Properties predicted by machine learning for known or invented materials (not calculations)

Task: estimate the ML-DFT (r2SCAN) result for the (010) surface of CaMg2Ti2O7 [Cmc21].
Answer: ionization energy 6.3 eV